Output of a DFT surrogate (not calculations)

crystal; space group; system; method; result
(001)-oriented Ba2Ga4GePd3 surface; No. 115; -; ML-RPBE; adsorption energy of H by RPBE 0.01 eV
BiLi7Se2; No. 194; at 300 K; ML-r2SCAN meta-GGA; isotopically pure lattice thermal conductivity 2.22 W/(m K)
MoS2 monolayer/NiSi2(111); -; -; ML-r2SCAN+rVV10; unrelaxed work of separation 0.37 J/m²
CaMgOTe; No. 63; -; ML-r2SCAN meta-GGA; shear modulus 27.5 GPa
face-centered cubic Pd; -; dilute Mn solute; ML-r2SCAN meta-GGA; heat of solution from its element -1.64 eV
LiNaS3Th; No. 11; -; ML-HSE06+D3; predicted band gap 3.33 eV
AsHfTa; No. 62; -; ML-r2SCAN meta-GGA; bulk modulus 182 GPa
LiHBiO4·2H2O; No. 9; -; ML-r2SCAN and r2SCAN+rVV10; static permittivity 9.1